Task: estimate the ML-r2SCAN result for Ba3Ca5Cu2O10 (I-42d).
Answer: E_form -2.6 eV/atom

Task: estimate the ML-r2SCAN result for FeCu5Ag15Pt12Au15 (P222).
Answer: E_form -0.1 eV/atom